Estimates, from a fitted model

Columns: ML-estimated room-temperature thermal conductivity [W m⁻¹ K⁻¹]; ML-estimated shear modulus [GPa]; ML-estimated incompressibility [GPa]
CdNi₁₀P₃ is 15.9, 64, 183
K2BeSnSe4 (I222) is 1.07, 12, 20.5
Al₀.₀₃Fe₂Ge₂.₉₇ (P-4c2) is 1.87, 69, 136
La₃ErCa₄O₁₀ is 1.41, 59, 113
AlGe₂HO₆ is 5.4, 51, 72
ZrAg2TeO6 is 2.17, 65, 149
SbTe₃Tl₃ is 0.343, 6.6, 18.1
P3H5S10 is 2.59, 6.2, 9.5